Formula, Space group, Method, Remark, Result
LaTlSe3, No. 40, ML-r²SCAN+rVV10 and r²SCAN, -, maximum polar-mode LO frequency ω_LO 212 cm⁻¹
SrCuO2, No. 63, ML-r²SCAN shifted to the HSE06 gap, -, static electronic birefringence 0.7
Zn3Ni2Ir3Pd21, No. 12, ML-r²SCAN, -, root mean square (RMS) electron velocity on the Fermi surface 2.5 ×10⁵ m/s
Hf3NiO, No. 63, ML-PBEsol, -, E-modulus 228 GPa
ErY2CuO6, C2/m, ML-r²SCAN+U, 4f levels left out, estimated band-gap deformation potential dE_g/d ln V -1.1 eV
CaGaSbO, No. 186, ML-GW (G0W0@r²SCAN), -, estimated SOC-corrected band gap 1.7 eV
Zn9Si3Ir8, Pca21, ML-r²SCAN, -, visible light transmittance of a 10 nm film 27 %
Lu5Y11O24, No. 1, ML-r²SCAN, -, atomisation energy per atom 7.2 eV atom⁻¹